Estimates for ideal, clean interfaces

Calculations on P-4m2 AlGaAs2(100) [zincblende (110)] on Cmce LaOS(111) with ML-predicted r2SCAN+rVV10 yield an interfacial work of separation of 0.51 J/m².
With ML-predicted r2SCAN+rVV10, we obtain for YNi2(110) [Fd-3m] on a Na(110) [Im-3m] substrate an interfacial work of separation of 1.3 J/m².
With ML-predicted r2SCAN+rVV10, we obtain for Pm-3m ScRh3(111) on P-62m Pd2Ge(11-21) an interfacial work of separation of 3.61 J/m².
With ML-predicted r2SCAN+rVV10, we obtain for InSe(0001) [R3m] on a K2PtS2(001) [Immm] substrate an interfacial work of separation of 0.27 J/m².
Calculations on Ti5Si3(10-10) [P6_3/mcm] on a TiB(001) [Pnma] substrate with ML-predicted r2SCAN+rVV10 yield an interfacial work of separation of 4.81 J/m².
Calculations on ScPt(110) [Pm-3m] on a Ti2GaC(10-10) [P6_3/mmc] substrate with ML-predicted r2SCAN+rVV10 yield an interfacial work of separation of 1.81 J/m².
With ML-predicted r2SCAN+rVV10, we obtain for P63/mmc Mo2GaC(10-12) on Fm-3m Al(100) an interfacial work of separation of 2.69 J/m².
With ML-predicted r2SCAN+rVV10, we obtain for Zr5Te4(100) [I4/m] on a CaMg2As2(0001) [P-3m1] substrate (remark: this method failed a lab check: work of separation) an interfacial work of separation of 0.39 J/m².
With ML-predicted r2SCAN+rVV10, we obtain for TbNiSb(100) [F-43m] on a PbTe(100) [Fm-3m] substrate an interfacial work of separation of 1.29 J/m².
Calculations on MoB(001) [I4_1/amd] on a TaP(001) [I4_1md] substrate with ML-predicted r2SCAN+rVV10 yield an interfacial work of separation of 5.03 J/m².
With ML-predicted r2SCAN+rVV10, we obtain for Ge2Sb2Te5(0001) [P-3m1] on a RbCaF3(100) [Pm-3m] substrate an interfacial work of separation of 0.22 J/m².
With ML-predicted r2SCAN+rVV10, we obtain for Pm-3m Ti3AlN(100) on Pnnm CaCl2(100) (remark: this method failed a lab check: work of separation) an interfacial work of separation of 0.62 J/m².
With ML-predicted r2SCAN+rVV10, we obtain for Pm-3m BaMoO3(110) on Fd-3m MgAl2O4(110) (remark: this method failed a lab check: work of separation) an interfacial work of separation of 2.74 J/m².
Calculations on TiAl3(001) [I4/mmm] on an Ag2GeO3(001) [P2_12_12_1] substrate with ML-predicted r2SCAN+rVV10 (remark: this method failed a lab check: work of separation) yield an interfacial work of separation of 2.96 J/m².
Calculations on Rh2P(110) [Fm-3m] on a Cu2ZnSnSe4(100) [I-4] substrate with ML-predicted r2SCAN+rVV10 (remark: this method failed a lab check: work of separation) yield an interfacial work of separation of 1.66 J/m².
Calculations on Tl(0001) [P6_3/mmc] on a NaHoS2(0001) [R-3m] substrate with ML-predicted r2SCAN+rVV10 (remark: this method failed a lab check: work of separation) yield an interfacial work of separation of 0.48 J/m².